Rough figures, taken from calculations and perturbed at random.

Method: approximate DFT-r2SCAN; property: charge-state transition level (-/3-) referenced to the VBM; structure: Ca on Ga's site next to a vacancy of Ga in beta-Ga2O3 (C2/m) (remark: Ca_Ga–v_Ga(-3) may not be converged; Ca_Ga–v_Ga can rearrange into a lower defect); value: about 1.66 eV.
Checked the approximate PBE0 charge-state transition level (+/0) referenced to the VBM for Al substituting for Sn paired with Nb substituting for Sn in rutile SnO2 (#136) and got about 0.3 eV.
The approximate DFT-r2SCAN functional places the charge-state transition level (0/-) referenced to the VBM for Pt at a substitutional site paired with Zn at a substitutional site in Si at 0.62 eV.
Property: charge-state transition level (+/-) referenced to the VBM; system: Mg substituting for Ga paired with S substituting for O in β-Ga2O3 (#12); approximate PBE0 value: 2.24 eV.
Density functional theory with approximate DFT-r2SCAN puts the charge-state transition level (-/3-) referenced to the VBM for Al on Y's site next to Ge on Y's site in cubic Y2O3 (Ia-3) (remark: some electrons of Al_Y–Ge_Y(-3) may be the host's own) at 4.90 eV.
The approximate DFT-r2SCAN value of the charge-state transition level (+/0) referenced to the VBM for Sn substituting for Si paired with the Na interstitial in alpha-quartz SiO2 (#154) is about 3.61 eV.
Checked the approximate PBE0 charge-state transition level (2-/3-) referenced to the VBM for F on O's site next to Zr on Al's site in alpha-Al2O3 (R-3c) (remark: some electrons of F_O–Zr_Al(-3) may be the host's own) and got 7.97 eV.
Going by approximate PBE0, the charge-state transition level (4+/3+) referenced to the VBM for a vacancy on the O sublattice paired with a vacancy on the O sublattice in MgO should be 1.92 eV.
